Machine-learning estimates, not calculations

Task: estimate the estimated HSE06 result for F replacing an O atom paired with a C_i interstitial in α-Al2O3.
Answer: binding energy for F_O(+1) + C_i(+1) → F_O–C_i(+2) -0.15 eV

Task: estimate the ML-estimated HSE06 result for the Li_Si-O_i pair in β-Si3N4.
Answer: binding energy with pair and constituents neutral 1.85 eV

Task: estimate the surrogate HSE06 result for B on Si's site next to interstitial Fe in 4H-SiC (space group P63mc).
Answer: binding energy of the complex formed via B_Si(-1) + Fe_i(0) → B_Si–Fe_i(-1) 0.55 eV

Task: estimate the ML-estimated HSE06 result for interstitial Be next to interstitial Cl in wurtzite ZnO.
Answer: binding energy associated with Be_i(+2) + Cl_i(+1) + 2 e⁻ → Be_i–Cl_i(+1) -0.13 eV

Task: estimate the estimated r2SCAN result for argon migration by the interstitial mechanism in YOF (space group R-3m) (rhombohedral, charge 0).
Answer: hopping barrier for long-range diffusion 1.33 eV

Q: What does ML-predicted HSE06 give for Li occupying one Ge site and a single Ga atom replacing Ge side by side in rutile GeO2 (space group P42/mnm) (remark: shallow levels aren't counted)?
A: The +1/0 charge-state transition energy above the VBM is 0.4 eV.

Task: estimate the ML-predicted HSE06 result for the 1NN complex of C occupying one Cu site with an extra N atom between lattice sites in Cu2O (space group Pn-3m) (remark: shallow levels aren't counted).
Answer: +1/0 ionization level above the VBM 0.4 eV

Task: estimate the ML-predicted HSE06 result for a nearest-neighbor pair of an extra, interstitial Cu atom and a Sc_Al substitution in zinc-blende AlAs (remark: shallow levels aren't counted).
Answer: charge transition level (+1/-1) below the conduction band minimum 0.18 eV

Task: estimate the surrogate r2SCAN result for the Cr_Zr–V_Zr complex in ZrN (rock-salt).
Answer: energy barrier for diffusion (excluding formation) 3.73 eV

Task: estimate the ML-HSE06 result for a Zr atom occupying a Si site beside Te on the O site in α-quartz SiO2.
Answer: binding energy of the pair in charge state -1 1.02 eV

Q: What does ML-predicted HSE06 give for Pd in interstitial configuration in the +1 charge state in CaF2 (space group Fm-3m) (fluorite-type)?
A: The kinetic barrier to long-range diffusion is 1.64 eV.

Task: estimate the ML-estimated HSE06 result for Na substituting for Hf paired with Y at a Hf site in monoclinic HfO2 (space group P21/c).
Answer: Fermi-level-dependent binding energy at the host's own trapped hole's level 0.5 eV

Task: estimate the estimated HSE06 result for an In_Ga substitution next to a Cu_i interstitial in β-Ga2O3.
Answer: binding energy for In_Ga(0) + Cu_i(-1) → In_Ga–Cu_i(-1) 0.26 eV

Task: estimate the ML-estimated HSE06 result for Si at a site normally held by Ga with Cu at a site normally held by Ga as its nearest neighbour in wurtzite GaN (space group P63mc).
Answer: binding energy (positive if they attract) (Cu_Ga(-2) + Si_Ga(+1) → Cu_Ga–Si_Ga(-1)) 1.02 eV

Task: estimate the ML-predicted HSE06 result for Si on Mo's site next to interstitial Cl in bulk 2H-MoS2 (remark: shallow levels aren't counted).
Answer: thermodynamic charge transition level (0/-1) from the valence band 0.27 eV

Task: estimate the ML-HSE06 result for N substituting for As and a single Mg atom replacing Ga side by side in CuAu-I ordered InGaAs2 (space group P-4m2) (an ordered alloy).
Answer: energy lowering upon pairing, Mg_Ga(-1) + N_As(0) → Mg_Ga–N_As(-1) 0.76 eV

Task: estimate the surrogate HSE06 result for the C_In-Fe_i complex in bixbyite In2O3 (space group Ia-3) (remark: shallow levels aren't counted).
Answer: +2/+1 thermodynamic level below the CBM 0.44 eV

Task: estimate the estimated HSE06 result for Be substituting for Y adjacent to the Cl_i defect in cubic Y2O3 (space group Ia-3).
Answer: binding energy (positive if they attract) (between neutral defects) 2.25 eV

Task: estimate the ML-estimated HSE06 result for the B_Sc-C_Sc complex in cubic Sc2O3 (space group Ia-3).
Answer: binding energy, neutral complex from neutral partners 1.3 eV

Task: estimate the ML-estimated r2SCAN result for Al(i) in the +3 charge state in ZrO2 (space group P21/c) (monoclinic).
Answer: long-range migration barrier 2.25 eV

Task: estimate the estimated HSE06 result for the +2 state of Cr atom at an interstitial site in diamond.
Answer: energy barrier for diffusion (excluding formation) 2.33 eV

Q: What does estimated r2SCAN give for the +1 state of F_O with a neighbouring V_O in SrTiO3 (space group I4/mcm) (tetragonal)?
A: The migration barrier is 1.66 eV.

Task: estimate the ML-predicted r2SCAN result for Cd_Ga–V_Ga pair in charge state -4 in GaSb (zinc-blende).
Answer: energy barrier for diffusion (excluding formation) 2 eV

Q: What does ML-estimated HSE06 give for a B atom occupying a Si site paired with substitutional P on the Ge sublattice in zinc-blende SiGe (space group F-43m) (an ordered alloy)?
A: The fixed-charge binding energy for B_Si(-1) + P_Ge(+1) → B_Si–P_Ge(0) is 0.3 eV.

Q: What does ML-estimated HSE06 give for the Pt_Si-N_i complex in Si-I?
A: The binding energy with pair and constituents neutral is 1.47 eV.

Q: What does ML-estimated HSE06 give for the Cl_S-N_S pair in zinc-blende ZnS (space group F-43m)?
A: The binding energy (positive if they attract) (between neutral defects) is 3.64 eV.

Task: estimate the ML-r2SCAN result for mobile interstitial Mn in charge state +1 in Ge (diamond-cubic).
Answer: kinetic barrier to long-range diffusion 0.38 eV

Task: estimate the surrogate HSE06 result for the 1NN complex of interstitial Be with Lu occupying one B site in zinc-blende BN.
Answer: complex binding energy with E_F at mid-gap 1.18 eV

Task: estimate the ML-estimated HSE06 result for a complex of interstitial Na and N on the P sublattice at nearest-neighbour separation in zinc-blende InP.
Answer: complex binding energy with E_F at mid-gap -0.01 eV

Q: What does surrogate HSE06 give for the nearest-neighbour configuration of interstitial Li and an interstitial O atom in hexagonal La2O3?
A: The charge-neutral pair binding energy is 2.5 eV.

Q: What does estimated HSE06 give for Y on Hf's site next to Zn on Si's site in hafnon, HfSiO4 (remark: shallow levels aren't counted)?
A: The ε(0/-1) above the valence band maximum is 0.85 eV.

Task: estimate the ML-HSE06 result for Ag on B's site next to interstitial Ni in cubic BAs (space group F-43m) (remark: shallow levels aren't counted).
Answer: 0/-1 transition level relative to the CBM (downward) 1.08 eV